{"compound": "GaP(110) on top of RbLaS₂(0001)", "method": "ML-r2SCAN+rVV10", "interfacial dipole [eV]": 1.75}
{"compound": "ScZn₂Si₂", "space_group": "Cmcm, No. 63", "method": "ML-r2SCAN", "lightness in the CIE L*a*b* color space": 80.8}
{"compound": "Ti₃Cu₃As₄", "space_group": "R3̄m, No. 166", "method": "ML-r2SCAN+rVV10", "magnitude of the spin polarization at the Fermi level [%]": 1.5}
{"compound": "RhHfPt₄Mn₂", "space_group": "P4₂/mcm, No. 132", "method": "ML-r2SCAN", "solar absorptance of an opaque sample [%]": 42.0}
{"compound": "CeLa₂UO₈", "space_group": "Pmmm, No. 47", "method": "ML-r2SCAN", "density of states effective mass for electrons [m₀]": 9.3}
{"compound": "Be₈CuTeN", "space_group": "Pnma, No. 62", "method": "ML-r2SCAN+rVV10", "elastic modulus c66 [GPa]": 96.4}
{"compound": "Cs₂CeO₃", "space_group": "C2/m, No. 12", "method": "ML-r2SCAN shifted to the HSE06 gap", "direct optical absorption onset E_onset at 10 μm⁻¹ [eV]": 4.26}
{"compound": "BaZnSbF", "space_group": "P4/nmm, No. 129", "method": "ML-HSE06", "Δn": 0.734}